# A fitted model's guesses for materials that may not exist (not simulated directly)

According to ML-HSE, La8Y7BiS24 (space group Pnma) has an estimated spin-orbit-corrected direct band-gap energy of 2.4 eV. According to ML-r2SCAN+U, LaCoSeO6 (space group P312) has an estimated spin-orbit-corrected direct band-gap energy of 2.9 eV. According to ML-HSE, Ra4Te3S (space group Cmmm) has an estimated spin-orbit-corrected direct band-gap energy of 2.2 eV. According to ML-HSE, RbInPbO3 (space group P21/m) has an estimated spin-orbit-corrected direct band-gap energy of 3.1 eV. At the ML-HSE level, Ba2Cu(OH)6 (space group P21/c) shows an estimated spin-orbit-corrected direct band-gap energy of 4.4 eV. According to ML-r²SCAN, BaPaTaO6 (space group P312) has an estimated spin-orbit-corrected direct band-gap energy of 3.7 eV. According to ML-r2SCAN+rVV10, BaScCuTeSe2 (space group Cmcm) has an estimated spin-orbit-corrected direct band-gap energy of 0.5 eV. According to ML-r2SCAN+rVV10, Cs2PaI5Cl (space group I4mm) has an estimated spin-orbit-corrected direct band-gap energy of 1.1 eV. According to ML-HSE, CsTlGa2Br8 (space group R-3) has an estimated spin-orbit-corrected direct band-gap energy of 4.4 eV. At the ML-HSE level, K3Cu2MgF9 (space group Cmcm) shows an estimated spin-orbit-corrected direct band-gap energy of 4.2 eV. At the ML-HSE level, RbYMo2O8 (space group P-3m1) shows an estimated spin-orbit-corrected direct band-gap energy of 5.5 eV. According to ML-HSE, Ac12SiO20 (space group I23) has an estimated spin-orbit-corrected direct band-gap energy of 4.4 eV. According to ML-r2SCAN+rVV10, Rb2Y2SnTe6 (space group C2/m) has an estimated spin-orbit-corrected direct band-gap energy of 0.7 eV. According to ML-HSE, BaSrTiGeO6 (space group F-43m) has an estimated spin-orbit-corrected direct band-gap energy of 4.3 eV. According to ML-HSE, C6H4O2NCl (space group P21) has an estimated spin-orbit-corrected direct band-gap energy of 3.6 eV. According to ML-r2SCAN+rVV10, Zr3AlSn2PSe12 (space group P1) has an estimated spin-orbit-corrected direct band-gap energy of 1.0 eV. At the ML-GW (G0W0@r2SCAN) level, Na5SbS4 (space group Cmc21) shows an estimated spin-orbit-corrected direct band-gap energy of 3.7 eV. At the ML-r2SCAN+rVV10 level, CaCuScTe3 (space group Cmcm) shows an estimated spin-orbit-corrected direct band-gap energy of 0.5 eV. According to ML-r²SCAN, K2SF6 (space group P31c) has an estimated spin-orbit-corrected direct band-gap energy of 5.2 eV. At the ML-r2SCAN+rVV10 level, C5H5FeIN3O (space group C2/c) shows an estimated spin-orbit-corrected direct band-gap energy of 1.1 eV. At the ML-r2SCAN+rVV10 level, BaAuF5 (space group R3) shows an estimated spin-orbit-corrected direct band-gap energy of 2.7 eV. According to ML-HSE, C32H16Cl2As8Sn (space group P-1) has an estimated spin-orbit-corrected direct band-gap energy of 2.0 eV. At the ML-HSE level, WTeO6 (space group Amm2) shows an estimated spin-orbit-corrected direct band-gap energy of 3.2 eV. At the ML-r2SCAN+rVV10 level, Hg2SeO2F2 (space group P2/c) shows an estimated spin-orbit-corrected direct band-gap energy of 3.4 eV.